Machine-learning estimates (not simulated directly).

At the ML-r2SCAN+rVV10 level, two-layer WS2 (bulk space group 160) (remark: this method failed a lab check) shows a work of adhesion (W_ad) of 0.34 J m⁻².
According to ML-r2SCAN+rVV10, a bilayer of CoNiSe4 (remark: this method failed a lab check) has a work of adhesion (W_ad) of 0.69 J m⁻².
At the ML-r2SCAN+rVV10 level, bilayer Bi2S3 (remark: this method failed a lab check) shows a work of adhesion (W_ad) of 0.27 J m⁻².
At the ML-r2SCAN+rVV10 level, a bilayer of Nb3RhSe8 (remark: this method failed a lab check) shows a work of adhesion (W_ad) of 0.36 J m⁻².
At the ML-r2SCAN+rVV10 level, a bilayer of Co2BiSe2 (remark: this method failed a lab check) shows a work of adhesion (W_ad) of 0.48 J m⁻².
At the ML-r2SCAN+rVV10 level, a bilayer of Nb3IrS8 (remark: this method failed a lab check) shows a work of adhesion (W_ad) of 0.35 J m⁻².
At the ML-r2SCAN+rVV10 level, a bilayer of TiGeTe3 (remark: this method failed a lab check) shows a work of adhesion (W_ad) of 0.32 J m⁻².
According to ML-r2SCAN+rVV10, bilayer Nb2AgTe4 (remark: this method failed a lab check) has a work of adhesion (W_ad) of 0.45 J m⁻².
According to ML-r2SCAN+rVV10, a bilayer of Bi2Se3 (remark: this method failed a lab check) has a work of adhesion (W_ad) of 0.29 J m⁻².
According to ML-r2SCAN+rVV10, a bilayer of CdC4N2H4Cl2 (remark: this method failed a lab check) has a work of adhesion (W_ad) of 0.32 J m⁻².
At the ML-r2SCAN+rVV10 level, a bilayer of Y5P2As4 (remark: this method failed a lab check) shows a work of adhesion (W_ad) of 0.37 J m⁻².
At the ML-r2SCAN+rVV10 level, a bilayer of AgSiP2Te6 (remark: this method failed a lab check) shows a work of adhesion (W_ad) of 0.30 J m⁻².
At the ML-r2SCAN+rVV10 level, bilayer V2GeSe4 (remark: this method failed a lab check) shows a work of adhesion (W_ad) of 0.33 J m⁻².
According to ML-r2SCAN+rVV10, a bilayer of CaC2N2H10 (remark: this method failed a lab check) has a work of adhesion (W_ad) of 0.31 J m⁻².
According to ML-r2SCAN+rVV10, a bilayer of NiTeO3 (remark: this method failed a lab check) has a work of adhesion (W_ad) of 0.45 J m⁻².
According to ML-r2SCAN+rVV10, bilayer CdHI (remark: this method failed a lab check) has a work of adhesion (W_ad) of 0.21 J m⁻².